Output of a DFT surrogate (not first-principles results)

compound & space group & method & remark & result \\
\hline
P63/mmc Tb(0001) on Pm-3m RbMnF3(111) & - & ML-r²SCAN+rVV10 with HSE06 band edges & this method failed a lab check; 4f levels left out & electron barrier 1.87 eV \\
B$_{28}$Co$_{19}$Fe$_{43}$P$_{10}$ metallic glass & - & ML-r2SCAN & a learned potential made the glass & density 7.05 g/cm³ \\
Sc-Ni-Ag compound Sc$_5$Ni$_4$Ag & No. 123 & ML-r2SCAN & - & bulk modulus 107 GPa \\
interface between Fe$_3$Re and amorphous SiO$_2$ & - & ML-r2SCAN & a learned potential made the glass; this method failed a lab check & effective work function 4.24 eV \\